These calculated values have been blurred a little, so none is exact.

The φ_Bn for a WP2/AlN(000-1) Schottky junction (remark: this method failed its lab check), according to approximate r2SCAN with HSE06 band edges, is 2.3 eV.
Modelling a Re/InGaP2(001) Schottky junction (remark: this method failed a lab check: a barrier's change between two contacts on one III–V crystal; this method failed a lab check: a barrier's change between two nitrides or other such compounds on Si or Ge) with approximate r2SCAN with HSE06 band edges, one finds that the φ_Bn is about 1.06 eV.
For a system consisting of CuGa2 on Ge(001) (remark: this method failed its lab check), the approximate r2SCAN with HSE06 band edges φ_Bn is 0.39 eV.
Here the φ_Bn for a W2B/AlGaN2(0001) Schottky junction (remark: this method failed its lab check) is given by approximate r2SCAN with HSE06 band edges as 1.24 eV.
Going by approximate r2SCAN with HSE06 band edges, the φ_Bn for a NiAs/6H-SiC(000-1) Schottky junction (remark: this method failed its lab check) should be about 1.24 eV.
For reference, the approximate r2SCAN with HSE06 band edges φ_Bn for NiSi on AlN(000-1) (remark: this method failed its lab check) is about 2.30 eV.
